# ML estimates for real and hypothetical materials (not calculations)

According to ML-r2SCAN, the (110) Cs3 Hg4 K1 Te12 Y4 surface (F-43m) has a surface energy of 0.28 J/m2.